Estimated by a model fitted to DFT

Within ML-predicted r2SCAN+rVV10, Fm-3m SrF2(111) with a Pbcn W2C(010) overlayer (remark: this method failed a lab check: work of separation) is found to have a work of separation of 1.08 J/m². R-3m RbSmO2(0001) with a R-3m Sb2Te3(0001) overlayer was studied in ML-predicted r2SCAN+rVV10, where its work of separation equals 0.31 J/m². Within ML-predicted r2SCAN+rVV10, Fm-3m HfO2(111) with a P21/m Pt6Si5(001) overlayer (remark: this method failed a lab check: work of separation) is found to have a work of separation of 1.48 J/m². R-3m RbSmSe2(10-14) with a R-3m RbTmO2(10-14) overlayer was studied in ML-predicted r2SCAN+rVV10, where its work of separation equals 0.66 J/m².